Surrogate-model predictions

{"formula": "monoclinic HfO2", "sg": "P21/c", "case": "In on Hf's site next to Nb on Hf's site", "xc": "ML-HSE06", "binding energy associated with In_Hf(-1) + Nb_Hf(+1) → In_Hf–Nb_Hf(0) [eV]": 0.34}
{"formula": "germanium", "case": "one S atom in place of a host Ge atom as a nearest neighbour of an extra Cu atom between lattice sites", "xc": "estimated HSE06", "neutral complex dissociation energy [eV]": 0.79}
{"formula": "hafnon (HfSiO4)", "case": "La_Si substitution paired with scandium substituting for hafnium", "xc": "ML-estimated HSE06", "complex binding energy for total charge 0 [eV]": 0.87}
{"formula": "diamond cubic Si", "sg": "Fd-3m", "case": "Cl_i defect adjacent to the Mg-on-Si substitution", "xc": "estimated HSE06", "binding energy (positive if they attract) (Mg_Si(0) + Cl_i(+1) → Mg_Si–Cl_i(+1)) [eV]": 1.53}
{"formula": "3C-SiC", "sg": "F-43m", "case": "selenium in place of one silicon atom next to a cobalt atom at an interstitial site", "xc": "surrogate HSE06", "remark": "shallow levels aren't counted", "transition level for +2/+1 relative to the VBM [eV]": 1.71}
{"formula": "rhombohedral perovskite LaAlO3", "case": "substitutional K on the Al site in the first coordination shell of Cr at an interstitial site", "xc": "surrogate HSE06", "remark": "shallow levels aren't counted", "+4/+3 transition level relative to the CBM (downward) [eV]": 4.84}
{"formula": "TiO2", "case": "diffusing F interstitials in the +1 charge state, rutile", "xc": "ML-estimated HSE06", "migration barrier [eV]": 1.94}
{"formula": "β-Ga2O3", "case": "Be_Ga-Mo_Ga pair", "xc": "ML-predicted HSE06", "complex binding energy, Be_Ga(-1) + Mo_Ga(0) → Be_Ga–Mo_Ga(-1) [eV]": 0.09}
{"formula": "InGaZnO4", "sg": "P2/m", "case": "Si interstitial in the 0 charge state, ordered crystalline", "xc": "ML-estimated HSE06", "activation energy for migration [eV]": 0.91}
{"formula": "α-quartz SiO2", "case": "complex of Li replacing a Si atom and Sn substituting for Si", "xc": "ML-predicted HSE06", "remark": "shallow levels aren't counted", "transition level above valence band (+1/0) [eV]": 1.73}
{"formula": "rutile GeO2", "sg": "P42/mnm", "case": "Ag on Ge's site next to N on O's site", "xc": "ML-HSE06", "energy gain upon Ag_Ge(0) + N_O(+2) → Ag_Ge–N_O(+2) [eV]": 3.82}
{"formula": "zinc-blende GaAs", "case": "first-neighbour pair formed by Mn at an interstitial site and Ti occupying one Ga site", "xc": "ML-predicted HSE06", "binding energy (positive if they attract) (Ti_Ga(0) + Mn_i(+1) → Ti_Ga–Mn_i(+1)) [eV]": 0.4}
{"formula": "alpha-Al2O3", "sg": "R-3c", "case": "As at an O site next to a V_Al vacancy", "xc": "surrogate HSE06", "binding energy for As_O(+2) + v_Al(-2) → As_O–v_Al(0) [eV]": 5.48}
{"formula": "2H-AlN", "case": "first-neighbour pair formed by S at a site normally held by N and Fe at a site normally held by Al", "xc": "ML-HSE06", "binding energy (positive if they attract) (Fe_Al(-1) + S_N(+1) → Fe_Al–S_N(0)) [eV]": 1.2}
{"formula": "Sc2O3", "case": "vacancy-mediated Na_Sc (V_Sc partner), q = -5, bixbyite", "xc": "surrogate r2SCAN", "migration barrier [eV]": 2.38}
{"formula": "zinc-blende InP", "case": "Mg occupying one In site with Ti at a site normally held by In as its nearest neighbour", "xc": "estimated HSE06", "neutral complex dissociation energy [eV]": 1.33}
{"formula": "2H-MoS2", "sg": "P63/mmc", "case": "C_i-H_i pair", "xc": "surrogate HSE06", "pair binding energy at total charge -1 [eV]": 2.17}
{"formula": "monoclinic ZrO2", "sg": "P21/c", "case": "N_O substitution next to a missing zirconium atom", "xc": "surrogate HSE06", "pair binding energy at total charge -5 [eV]": -0.85}
{"formula": "β-Si3N4", "case": "Cr interstitial next to substitutional Y on the Si site", "xc": "estimated HSE06", "remark": "shallow levels aren't counted", "+1/0 level, VBM-referenced [eV]": 2.21}
{"formula": "wurtzite BeO", "case": "single P atom replacing Be in the first coordination shell of interstitial Co", "xc": "estimated HSE06", "fixed-charge binding energy (q = +3) [eV]": -1.21}
{"formula": "zircon, ZrSiO4", "case": "C(O) diffusing via V(O) carrying total charge 0", "xc": "ML-HSE06", "energy barrier for diffusion (excluding formation) [eV]": 2.58}
{"formula": "wurtzite GaN", "sg": "P63mc", "case": "Ge atom occupying a Ga site paired with Y substituting for Ga", "xc": "surrogate HSE06", "binding energy (positive if they attract) (between neutral defects) [eV]": 0.06}